Estimates, from a fitted model

For each compound: ML-estimated shear modulus [GPa]; ML-estimated Young's modulus [GPa]; ML-estimated volume per atom [Å^3]; ML-estimated bulk modulus K [GPa]; ML-estimated formation energy [eV/atom]
Fe3GeMn2O13Tb3 | 63 160 11.86 158 -2.61
CuGa2O4 | 70 190 10.30 181 -1.85
Ge0.6Si0.4C1.017P0.015 (P6_3mc, No. 186) | 161 370 11.47 193 -0.02
Cr3K2Mn2O12 | 19.3 47 14.95 32.6 -1.98
K0.02Cs1.98TeCl6 | 6.8 17 31.6 13.0 -1.48
Co2Li2SiTe6 | 14.7 38 24.4 32.9 -0.45
Mn2.43Fe0.47Ca0.12Al1.98Si2.6Ge0.4O12 | 95 230 9.90 178 -2.86
Ti3Si0.4Ge0.6C2 | 133 320 12.15 174 -0.90
Al3Si | 32.2 90 16.85 79 -0.02
PrTl | 17.2 48 29.1 51 -0.52
Ti2CoNiSb2 | 68 170 17.11 129 -0.63
MnMoEu | 36.2 90 20.5 77 0.05
SrCa2GaP3 | 33.5 80 24.0 53 -1.14
Br3F6Sc | 8.8 22 19.57 13.9 -1.98
V2CuC | 75 190 11.27 188 -0.27
Cs2Li4O13S2Ti2 | 30.7 78 13.60 51 -2.44
MoN2 | 186 460 9.72 333 -0.25
AsRhS4 | 25.3 62 20.1 36.5 -0.36
Cu0.147Mn0.833Mg0.01Ca0.01CO3 | 40.7 100 10.47 103 -1.76
NW2 | 152 380 11.91 382 -0.18
Zn0.6Mn0.4Ag (Pm-3m, No. 221) | 28.8 78 16.22 86 -0.06
CaCl6Sn | 7.2 18 28.8 10.7 -1.75
MoSn2 | 66 170 20.5 117 -0.05
C2Ga | 40.5 100 13.33 74 0.35